formula; space group; case; method; heat capacity at constant volume (Cv) [MJ/(m³ K)]
Cu2Mg(VO4)2; P1; 300 K; ML-r2SCAN; 2.6
Cu2(OH)3I; P2_1/m; 300 K; ML-r2SCAN+rVV10; 2.2